Estimates, from a fitted model

For each compound: ML-estimated average volume per atom [Å³]; ML-estimated melting temperature [kelvin]; ML-estimated thermal conductivity [W/(m K)]
Na2Al2P3, 20.9, 1300, 3.78
KMnBr3 (potassium manganese bromide), 29.9, 810, 0.82
H6 O3 W1 Zr9, 12.91, 1700, 13.7
VH6AuI4N2F6, 17.10, 430, 0.82
GaBiSeO6, 12.32, 1200, 3.58
HfBr3 (hafnium bromide), 30.9, 870, 6.2
Sr3K2Nb6O19 (strontium potassium niobium oxide), 14.24, 1800, 1.85
Cs3 Ge1 I4 N1 O3 (Pnma, No. 62), 34.3, 680, 0.52